Properties predicted by machine learning for materials that may not exist:

compound; symmetry; system; theory; result
Rh₃Zr₂Mg₂; R3̄m; -; ML-r2SCAN meta-GGA; largest intraband plasma frequency 4.21 eV
ZrMg₂Sb₃; R3m; -; ML-r2SCAN meta-GGA; formation enthalpy with spin-orbit coupling -0.47 eV per atom
Zn₂PtRh; Fm3̄m; -; ML-r2SCAN meta-GGA; imaginary dielectric function ε2 (interband only) at 2 eV 18.6
SrP₂SnO₆; R3; at 300 K; ML-r2SCAN+U; median heat-carrier lifetime 5.6 ps
FeLi₂F₄; Cmmm; -; ML-r2SCAN+U; Debye temperature 450 K
MgZr₃La₂; P6̄m2; -; ML-r2SCAN meta-GGA; universal anisotropy index A^U 0.40
MoNbAlO₆; Fm3̄m; -; ML-r2SCAN+U and HSE06; maximum polar LO phonon wavenumber 814 cm-1
W₂Ir₂Ta; R3̄m; -; ML-r2SCAN meta-GGA; plasmonic FOM (−Re ε/Im ε) at 633 nm 0.02
C₈F₈Cu₂N₈(011); P2₁/c; -; ML-r2SCAN+rVV10; occupied surface-state energy referenced to the valence band top 0.173 eV
Ga₂Ru₂Mg; P4/mbm; -; ML-r2SCAN meta-GGA; imaginary dielectric function ε2 (interband only) at 1.25 eV 31.8
PbMn(CO3)2; P1; -; ML-r2SCAN+U; mean sound speed 2.54 km s⁻¹
SnRe₂La₃Ge₂O₁₅; Cm; -; ML-r2SCAN shifted to the HSE06 gap; refractive index for 589 nm light polarised parallel to the c-axis 2.25
ZrWB4; P6/mmm; -; ML-r2SCAN meta-GGA; reflectance dip wavelength 421 nm
Y3Mg3P2Au; P-62m; -; ML-r2SCAN meta-GGA; Poisson's ratio ν 0.237
Dy₆TeS₁₂; R3̄; -; ML-r2SCAN meta-GGA; Fröhlich coupling constant α for holes 2.00
MnCo3As4; Pm; -; ML-r2SCAN meta-GGA; imaginary dielectric function ε2 (interband only) at 5 eV 13.1